| crystal | space group | case | theory | remark | result |
|---|---|---|---|---|---|
| ZrSe3 monolayer/Ag(110) | - | - | ML-r²SCAN+rVV10 | - | unrelaxed work of adhesion 1.18 J/m² |
| HeSr3Al2O6 | I4/mmm, tetragonal | - | ML-HSE | - | estimated energy gap 4.88 eV |
| PtSi contact on F-terminated diamond(111) | - | - | ML-r²SCAN | - | specific interfacial energy -4.25 J/m² |
| Mg3Pd4Ga4 | Immm | - | ML-r²SCAN | - | plasma frequency 5.28 eV |
| La5RuPt2 intermetallic | C2/m, monoclinic | - | ML-r²SCAN | - | G 14.3 GPa |
| RhGaAl2 intermetallic | Cmcm, orthorhombic | (010)-oriented surface | ML-r²SCAN | - | surface energy per unit area 1.25 J/m² |
| TbGa2 intermetallic | P6/mmm, hexagonal | (10-10)-oriented surface | ML-r²SCAN | - | electron work function 3.76 eV |
| NiCuBe2 | Fm-3m | (111) surface | ML-RPBE | - | adsorption energy of atomic nitrogen at the GGA-RPBE level -0.45 eV |
| ytterbium nickel arsenide (Yb2Ni12As7) | P-6, hexagonal | (10-11)-oriented surface | ML-r²SCAN | - | *CH3 adsorption energy ΔE from r2SCAN 0.29 eV |
| K2Ca6Si4O15 | P2/c | Al on Si's site | ML-HSE | further charges may be stable | acceptor ionization energy (1−/0) 1.07 eV |
| Zr3AlN(001) [Cmcm] on a ZrO2(111) [Fm-3m] substrate | - | - | ML-r²SCAN+rVV10 with HSE06 band edges | this method failed a lab check | barrier height Φ_Bn 0.79 eV |
| double perovskite La2MgPtO6 | - | - | ML-r²SCAN | - | estimated energy gap 2.59 eV |